| formula | space group | case | theory | remark | result |
|---|---|---|---|---|---|
| Ga2La4CAs | Pm-3m | - | ML-r2SCAN | - | plasma frequency 3.01 eV |
| Pu2CsBr6 | C2/m | - | ML-r2SCAN+rVV10 | - | ΔEf -1.95 eV/atom |
| K2Sr2SbP | P4mm | - | ML-r2SCAN+rVV10 | - | average electron effective mass 0.275 m₀ |
| ordered NiCuSi1.5Sn0.5(110) | I-42d | - | ML-r2SCAN | - | energy of adsorption of NH3 (r²SCAN meta-GGA) -0.86 eV |
| Ga8Ra8O19 | C2/m | Ga self-interstitial | ML-r2SCAN with HSE06 band edges | further charges may be stable | (+1/0) defect level above the top of the valence band 2.57 eV |
| In3SiS4 | I-43m | - | ML-r2SCAN | - | plasma frequency 2.48 eV |
| Al3Ti2Zr | Cmmm | - | ML-r2SCAN | - | estimated band gap 0.00 eV |
| amorphous Sn51Ge29Al13In7 oxide | - | - | ML-r2SCAN+rVV10 | a learned potential made the glass | per-atom formation energy -1.88 eV/atom |
| LiTlPaCl6 | Immm | - | ML-HSE06 | - | estimated band gap 3.34 eV |
| Ag3SbSe2S2 | C2 | substitutional Te impurity at the Sb site | ML-DD-RSH-CAM | further charges may be stable | (+1/0) defect level above the top of the valence band 0.95 eV |
| Zn2P2S6 | C2/m | substitutional As impurity at the S site | ML-r2SCAN+rVV10 with HSE06 band edges | further charges may be stable | (0/-1) defect level above the top of the valence band 1.25 eV |
| Si-doped CaO glass (18 cation % Si) | - | - | ML-r2SCAN+rVV10 | a learned potential made the glass | per-atom formation energy -3.17 eV/atom |